Estimates, from a fitted model

# ML-estimated bulk modulus B [GPa]; ML-estimated characteristic Debye temperature [K]
Sr$_3$ZrCo$_2$O$_9$: 146 450
Zr$_{2.86}$N$_{3.9}$O$_{0.1}$: 213 580
silicon monotelluride: 31.6 220
SrBaF4: 60 310
Zr$_6$RuP$_2$: 136 350
CeNiMg$_5$: 48.4 310
Fe$_3$P$_{0.13}$S$_{0.87}$ (I-4): 139 340
FeTe$_{0.9016}$S$_{0.0184}$ (P4/nmm): 31.7 190
MnCuO: 104 350
PrCr2Ge2: 88 290
AuSbF$_8$: 16.7 180
Rh$_{0.96}$Ni$_{0.04}$ (P6$_3$/mmc): 264 480
Ba2Bi2S3O2: 43.0 210
PbLaO$_2$Br: 52 210
LaNi$_{0.5}$Ti$_{0.405}$Te$_{0.045}$Co$_{0.05}$O$_3$: 162 460
PdRh$_2$: 241 420
ZnSb$_2$Se$_4$ (I-4): 27.1 180
Sc$_4$AlO$_3$: 139 620
Y$_2$BIr$_6$ (Fm-3m): 248 290
Eu2ZnAs2: 52 250
K$_5$Te$_2$Br: 14.8 170
CeCu2Si1.4Ge0.6: 108 350
Ba2GdNbS6 (Fm-3m): 65 260
H$_4$As$_4$PClO$_6$: 20.9 240
Hf$_{0.9}$Sc$_{0.1}$C$_{0.97}$: 236 560
InNi4Dy: 141 310
Nb$_{0.58}$Zr$_{0.42}$: 125 210
NaSc0.3Fe0.7Ge2O6: 97 470
potassium calcium fluoride: 50 420
CoI$_3$O$_9$: 35.0 250
HgCr$_2$Se$_{3.4}$S$_{0.6}$: 78 200
Nd2Fe2Br6O21: 52 290